Rough figures, taken from calculations and perturbed at random

Within approximate HSE06, Ge_In-Mo_In in bixbyite indium(III) oxide is found to have a binding energy (positive if they attract) (Ge_In(+1) + Mo_In(+2) → Ge_In–Mo_In(+3)) of -0.6 eV.
Within approximate HSE06, vacancy-mediated Be diffusion on the Mg sublattice in magnesium oxide (MgO) (q=-2) is found to have a migration barrier (in all three dimensions) of 1.77 eV.
Within approximate HSE06, S_O-V_O in zinc oxide (ZnO) is found to have a transition level above valence band (+2/0) of 1.72 eV.
Within approximate HSE06, As_Ga-C_As in gallium arsenide (GaAs) is found to have a transition level above valence band (+1/0) of 0.21 eV.
In_i diffusion in cubic zinc sulphide (ZnS) (F-43m) (zinc-blende, q=+3) was studied in approximate r²SCAN (remark: In r2SCAN a form with the displaced host atom further from the guest, or the host further rearranged, lies up to 0.3 eV below the lowest compact form), where its migration barrier (in all three dimensions) equals 1.59 eV.
Be_Al-Be_Al in aluminum arsenide (AlAs) was studied in approximate HSE06, where its binding energy (positive if they attract) (Be_Al(-1) + Be_Al(-1) → Be_Al–Be_Al(-2)) equals -0.28 eV.
Within approximate HSE06, Mg on Sc's site next to interstitial H in cubic Sc2O3 (Ia-3) is found to have a binding energy (positive if they attract) (Fermi level at the conduction band's bottom) of 0.09 eV.
Within approximate HSE06, Ca_Hf-S_O in monoclinic hafnia (P21/c) is found to have a binding energy (positive if they attract) (Ca_Hf(-2) + S_O(+2) → Ca_Hf–S_O(0)) of 1.78 eV.
Be_Ga-In_Ga in gallium nitride (GaN) was studied in approximate HSE06, where its binding energy (positive if they attract) (Be_Ga(-1) + In_Ga(0) → Be_Ga–In_Ga(-1)) equals 0.21 eV.
Hf_Al-Zr_Al in corundum (aluminum oxide) was studied in approximate HSE06, where its transition level above valence band (+2/+1) equals 5.09 eV.
B_Al-V_Al in aluminum nitride (AlN) was studied in approximate HSE06 (remark: B_Al–v_Al can rearrange into a lower defect), where its transition level above valence band (-2/-3) equals 3.43 eV.
V_Cu-V_Cu in cuprite copper(I) oxide was studied in approximate HSE06 (remark: the host may rearrange around v_Cu–v_Cu(-1); the host may rearrange around v_Cu(0)), where its binding energy (positive if they attract) (v_Cu(-1) + v_Cu(0) → v_Cu–v_Cu(-1)) equals 0.6 eV.